Machine-learned estimates follow: all values approximate what the named method would give, and none is a calculation or measurement. Some random noise has been added.

Using estimated HSE06, we find that the binding energy of the complex (energy released on pairing) for neutral pair from neutral constituents for the Ba-Pt pair (BaGe–PtGe) in zinc-blende SiGe (F-43m, an ordered alloy) is 1.2 eV.
Estimated r2SCAN | Au(001) on IrSi(011) with a sheet density of 1.0e15 sulfur atoms per cm² where the two meet (remark: not checked against measurements) | work of separation after relaxation | 0.5 J/m^2
The estimated HSE06 value of the interstitial detachment energy (cost of moving the added interstitial far from the cluster, all species neutral) for titanium at an interstitial site trapped by a vacant site bordered by four P in substitutional positions in diamond cubic Si (Fd-3m) is 2.2 eV.
The estimated r²SCAN+rVV10 result for the relaxed film-substrate work of separation of Au(111) on AlF<sub>3</sub>(01-12) with 9.0 atoms of chlorine per square nanometre between them (remark: this method failed a lab check: a work of adhesion's change between two substrates) is 0.64 J/m^2.
Estimated HSE06 predicts the complex binding energy for neutral pair from neutral constituents (positive if bound) for a complex of the Zn interstitial and the Ag interstitial in zinc-blende InP (F$\bar{4}$3m) to be 0.75 eV.
Evaluating the complex binding energy (positive means attraction) for neutral pair from neutral constituents for the Sb_O–V_O complex in rutile GeO2 with estimated HSE06 gives 1.6 eV.
The predicted complex binding energy (neutral pair from neutral constituents, positive = bound) for the (P_O + Cu_Zr) complex in zircon (ZrSiO4), using estimated HSE06, is 4.99 eV.
Property: association energy (neutral defects, isolated defects minus complex); system: a pair made of arsenic at the zinc position and gold at an interstitial site (As_Zn–Au_i) in IGZO (InGaZnO4) (#10, modeled as an ordered alloy); estimated HSE06 value: 1.4 eV.
Going by estimated HSE06, the pair binding energy for neutral pair from neutral constituents (positive = bound) for the Ge-Br pair (GeHf–BrO) in hafnium silicate (HfSiO₄) (I4₁/amd) should be 1.46 eV.
Note on a defect pair of an interstitial Ni atom and an interstitial Cu atom in cadmium telluride: E_bind (positive means attraction) for neutral pair from neutral constituents with estimated HSE06 is 0.9 eV.
At the estimated r2SCAN level, the segregation energy (energy change on moving the dopant from inside the semiconductor to its most stable interface site) for interstitial molybdenum at the interface between Tb<sub>2</sub>O<sub>3</sub> and Si(100) (remark: an idealized interface; a learned potential made the glass) is about -0.63 eV.
